Rough figures, taken from calculations and perturbed at random

Task: estimate the approximate HSE06 result for interstitial C next to interstitial F in 4H-SiC (space group P63mc) (remark: the host may rearrange around C_i–F_i(0)).
Answer: binding energy (positive if they attract) (C_i(+1) + F_i(-1) → C_i–F_i(0)) 1.74 eV

Task: estimate the approximate HSE06 result for Al on Zr's site next to C on O's site in monoclinic ZrO2 (space group P21/c).
Answer: binding energy (positive if they attract) (Al_Zr(-1) + C_O(-2) → Al_Zr–C_O(-3)) -0.88 eV